Estimates, from a fitted model

For each compound: ML-estimated highest zone-centre phonon frequency [cm^-1]; ML-estimated volume per atom [Å³/atom]; ML-estimated shear modulus [gigapascals]
YFeBi = 204, 22.8, 38
ErNi4Au0.2Cd0.8 = 301, 14.32, 60
La$_{2}$Pb$_{3}$F$_{12}$ = 413, 15.43, 26
Nb$_{4}$Pd$_{3}$Al$_{16}$ = 395, 15.86, 78
HfSnF$_{6}$ = 575, 13.88, 26
LaO$_{2}$ = 689, 14.99, 61
Na$_{2}$Ni(SeO$_{3}$)$_{2}$ = 824, 13.30, 27
SnV$_{4}$S$_{8}$ = 426, 18.09, 40
Nd$_{2}$MnCoO$_{6}$ = 627, 11.47, 68
MnV$_{2}$CoO$_{7}$ = 901, 12.24, 36
Pd$_{0.25}$Co$_{0.75}$CuO$_{2}$ = 638, 10.29, 47
SbIO$_{4}$ = 786, 15.42, 28
CoP$_{5}$O$_{5}$ = 1015, 15.13, 39
GaF$_{2}$ = 600, 14.53, 17
Ge$_{0.9}$Pt$_{0.1}$ = 243, 18.78, 39
TiPb$_{0.98}$Sr$_{0.02}$O$_{3}$ = 744, 12.86, 47
LuGa$_{2}$FeTeSe$_{7}$ = 284, 25.8, 18
boron monoxide = 1528, 11.31, 41
TbGa$_{0.97}$Fe$_{0.03}$S$_{3}$ = 388, 21.6, 29
LiO$_{12}$ = 1515, 12.69, 10
FeCuO$_{1.96}$Se$_{0.04}$ = 685, 11.46, 44
K$_{2}$Ir$_{0.5}$Pd$_{0.5}$Cl$_{6}$ = 350, 26.0, 7.3
LaRhSi = 353, 21.4, 21
Rb$_{1.44}$Zr$_{2.97}$Mn$_{5.03}$O$_{16}$ = 771, 12.75, 60
CsDyW$_{2}$O$_{8}$ = 939, 14.29, 39
Ce$_{2}$Mo$_{4}$S$_{11}$ = 438, 19.67, 38
cubic dipotassium hexachlorotungstate [Fm$\bar{3}$m] = 351, 26.4, 7.8
Sr2VRuO6 = 778, 11.97, 60
PbTe$_{2}$F = 224, 26.9, 14
Cd$_{2}$Re$_{2}$S$_{7}$ = 418, 20.3, 29
CuP$_{3}$ = 498, 17.54, 50
HgS$_{0.7}$O$_{0.3}$H = 1740, 17.57, 10